Machine-learning estimates, not calculations

According to ML-predicted r2SCAN+rVV10, Pm-3m ScPt3(100) on P4/mbm V3B2(201) has a work of separation of 4.75 J/m². According to ML-predicted r2SCAN+rVV10, P-31c Ti3O(0001) on Fm-3m Pd(100) has a work of separation of 5.77 J/m². At the ML-predicted r2SCAN+rVV10 level, a delafossite PtCoO<sub>2</sub>(01-12)/monoclinic TiO(201) stack shows a work of separation of 2.98 J/m². According to ML-predicted r2SCAN+rVV10, an orthorhombic PtSi(100)/A15 W(100) stack has a work of separation of 4.65 J/m². At the ML-predicted r2SCAN+rVV10 level, a face-centered cubic Pd(110)/cubic GaSb(110) stack (remark: this method failed a lab check: work of separation) shows a work of separation of 2.88 J/m². At the ML-predicted r2SCAN+rVV10 level, a hexagonal HfB<sub>2</sub>(10-11)/cubic CuI(110) stack (remark: this method failed a lab check: work of separation) shows a work of separation of 1.35 J/m². At the ML-predicted r2SCAN+rVV10 level, Pt(111) bonded to C-terminated antiperovskite-structured Ti<sub>3</sub>AlC(111) (remark: this method has passed no lab check, and failed one on pairs that react) shows a work of separation of 5.23 J/m². According to ML-predicted r2SCAN+rVV10, a cubic CsBr(110)/rhombohedral ZnTiO<sub>3</sub>(10-14) stack has a work of separation of 0.49 J/m². At the ML-predicted r2SCAN+rVV10 level, a trigonal IrGe<sub>4</sub>(0001)/hexagonal Tm(0001) stack shows a work of separation of 3.73 J/m². According to ML-predicted r2SCAN+rVV10, a monoclinic CuAl(11-2)/α-Tl(10-11) stack has a work of separation of 1.34 J/m². At the ML-predicted r2SCAN+rVV10 level, a 413 MAX phase AlTi<sub>4</sub>N<sub>3</sub>(0001)/CsCl-type TiTc(110) stack shows a work of separation of 4.87 J/m². According to ML-predicted r2SCAN+rVV10, Fm-3m KCl(100) on Fm-3m CsH(100) has a work of separation of 0.33 J/m². At the ML-predicted r2SCAN+rVV10 level, P21/c Bi2O3(010) on Fm-3m SrO(100) shows a work of separation of 0.41 J/m². According to ML-predicted r2SCAN+rVV10, a cubic LaSb(100)/monoclinic TaON(100) stack (remark: this method failed a lab check: work of separation) has a work of separation of 1.03 J/m². At the ML-predicted r2SCAN+rVV10 level, Ga(010) bonded to ZrO<sub>2</sub>(100) (polar orthorhombic hafnia type) (remark: this method failed a lab check: a work of adhesion's change between two substrates) shows a work of separation of 0.9 J/m². According to ML-predicted r2SCAN+rVV10, a hexagonal Hf<sub>5</sub>Si<sub>3</sub>(10-10)/orthorhombic Ti<sub>6</sub>Ge<sub>5</sub>(010) stack has a work of separation of 4.79 J/m².